We used a machine-learned model to estimate what the named method would give for every value below; these are not calculations or measurements. Some random noise has been added.

If you need the interfacial segregation energy (energy at the preferred interface site, taking the semiconductor interior as zero) for an interstitial aluminum atom at the buried interface of Cr3Ge-covered Ge(111) (remark: an idealized interface), estimated DFT (r2SCAN) gives about -3.2 eV.
Using estimated hybrid DFT (HSE06), we find that the association energy (energy released on pairing) for neutral defects for a vacancy of Zn next to Sc on Zn's site in InGaZnO4 (P2/m, an ordered alloy) is 2.8 eV.
Based on estimated DFT (r2SCAN), the work of separation (relaxed separated slabs minus the joined interface, per unit area, with the impurity on its preferred side) for Ta(110) deposited over 6.9 oxygen atoms per square nanometre on MgO(110) (rock salt structure) (remark: not checked against measurements) is estimated at 1.6 J/m2.
Note on a vacancy of O next to interstitial B in β-Ga2O3 (C2/m): association energy for neutral pair from neutral constituents (energy cost of separating the pair) with estimated hybrid DFT (HSE06) is about 1.3 eV.
Within the estimated DFT (r2SCAN) approximation, the segregation energy per atom (most stable interface position minus a position inside the semiconductor) for the TaPd2 (relaxed from COD 1523675)/Ge(110) interface with an extra cobalt atom between lattice sites (remark: an idealized interface) takes the value about -2.2 eV.
